Estimated by a model fitted to DFT

bulk hexagonal BN, F on N's site next to a vacancy of B by estimated HSE06 (remark: shallow levels aren't counted) => energy of the -1/-2 transition below the conduction band bottom 0.92 eV